Estimates from a network trained on simulations for real and hypothetical materials (not calculations).

Within ML-r²SCAN+rVV10 with HSE06 band edges, Pnma Co2Si(001) on F-43m BeTe(110) (remark: this method failed a lab check) is found to have a barrier height Φ_Bn of 1.40 eV.
Within ML-r²SCAN+rVV10 with HSE06 band edges, I4/mmm ZrAl3(101) on F-43m GaAs(111)B (remark: this method failed a lab check) is found to have a barrier height Φ_Bn of 0.86 eV.
Within ML-HSE06, amorphous silicon aluminum tantalum titanium oxide (Si0.34Al0.32Ta0.21Ti0.13O1.945) (remark: a learned potential made the glass) is found to have an estimated E_g including tail states of 4.52 eV.
Mg2MnGa3 in No. 166 was studied in ML-r2SCAN, where its shear modulus G equals 45.4 GPa.
Lu2SiO5 in No. 2 was studied in ML-r2SCAN, where its optical dielectric constant equals 3.47.
amorphous lanthanum silicon hafnium oxide (La0.58Si0.28Hf0.14O1.71) was studied in ML-r2SCAN (remark: a learned potential made the glass), where its static k value equals 18.2.
R-3m RbLuSe2(10-14) on Fm-3m GeTe(100) was studied in ML-r²SCAN+rVV10 with HSE06 band edges, where its valence-band edge of RbLuSe2 above that of GeTe equals -1.32 eV.
the interface between Cr (110) and fluorite-type CdF2 (111) was studied in ML-r²SCAN+rVV10 with HSE06 band edges, where its barrier height Φ_Bn equals 0.17 eV.
Ca2In2O5 in P21/c was studied in ML-r²SCAN+rVV10 (remark: without LO-TO splitting), where its highest Γ-point phonon frequency equals 650 1/cm.
Zr8Mn12V3Fe in No. 194 was studied in ML-r2SCAN, where its estimated band-gap energy equals 0.00 eV.
Within ML-r2SCAN, Mn2Au3Si in No. 129 is found to have a formation energy from the elements of -0.20 eV/atom.
Y5Si3 on N-terminated diamond(001) was studied in ML-r²SCAN with HSE06 band edges (remark: this method failed a lab check), where its barrier height Φ_Bn equals 3.47 eV.
Within ML-r2SCAN, the interface between crystalline TaN and a-SiO2 (remark: a learned potential made the glass; this method failed a lab check) is found to have an eWF of 4.78 eV.
BaAuSb3 (10-1) in No. 11 was studied in ML-r2SCAN, where its workfunction equals 3.73 eV.
As2Te3 (100) on a MgSiN2 (010) substrate was studied in ML-r²SCAN+rVV10 with HSE06 band edges, where its valence-band edge of As2Te3 above that of MgSiN2 equals 1.44 eV.
Within ML-r2SCAN, a-SiO2/a-HfO2 (oxide layer: 75% Ca + 25% Pr) (remark: a learned potential made the glass; this method failed a lab check; the HfO2 is largely crystalline) is found to have a gate threshold voltage shift of -0.824 V.
Within ML-HSE06, HfGeAs2O7 (010) in No. 29 (from the bulk band edges) is found to have an ionisation energy of 7.23 eV.
Tl3UF7 (101) in No. 8 (from the bulk band edges) was studied in ML-HSE06, where its ionisation energy equals 5.85 eV.
Ac2Ti3Nb2N7 in No. 2 was studied in ML-r2SCAN, where its formation energy from the elements equals -1.54 eV/atom.
Lu2TiGe3O11 in No. 2 was studied in ML-r²SCAN, quasi-harmonic to first order, where its direction-averaged linear expansion coefficient α_L(300 K) computed with the r2SCAN functional equals 4.9 ppm/K.
the interface of β-Ga0.5Al1.5O3 with β-Ga1.25Al0.75O3 (substrate: β-AlIn0.5Ga0.5O3(010)) was studied in an ML model of a dielectric-dependent hybrid + spin-orbit coupling (remark: this method failed a lab check), where its conduction-band edge of β-Al0.75Ga1.25O3 above that of β-Al1.5Ga0.5O3 equals -0.67 eV.
Within ML-HSE06, YOF in No. 166 is found to have an estimated band-gap energy of 6.69 eV.
BaReS4Cl in No. 7 was studied in ML-HSE06, where its estimated band-gap energy equals 2.27 eV.
CuGe2O5 in Cccm was studied in ML-r2SCAN (remark: without LO-TO splitting), where its highest Γ-point phonon frequency equals 945 1/cm.
Within ML-r²SCAN+rVV10, NaBr (100) deposited on Y2SiO5 (10-1) (remark: this method failed a lab check) is found to have an ideal work of separation of 0.56 J m⁻².
Within ML-r²SCAN with HSE06 band edges, S on P's site in RuP4 in P-1 (in the growth that favours it most) (remark: further charges may be stable) is found to have a defect formation energy with E_F halfway between the VBM and CBM of 0.65 eV.
Within ML-r²SCAN+rVV10 with HSE06 band edges, ML BiOCl contacted by Al (110) (remark: this method failed a lab check) is found to have a barrier height Φ_Bn of -0.41 eV.
Within ML-r²SCAN with hybrid band edges, amorphous Hf0.9Mg0.1O1.9 on monolayer WSe2 (remark: a learned potential made the glass; this method failed a lab check) is found to have an electron barrier height of 1.69 eV.
Within ML-r²SCAN+rVV10, the (01-15) surface of Ge2S3 in R-3m is found to have a workfunction of 5.11 eV.
Zr6Pd16Ge7 (110) in No. 225 was studied in ML-RPBE, where its RPBE ΔE_ads(*O) equals -2.12 eV.
Within ML-r²SCAN+rVV10 with HSE06 band edges, RuO2 (100) on a SrN2O6 (110) substrate (remark: this method failed a lab check) is found to have a barrier height Φ_Bn of 1.94 eV.
Within ML-r²SCAN+rVV10, the (110) surface of PtGa2SiS6 in Pmn21 is found to have an ionisation energy of 5.95 eV.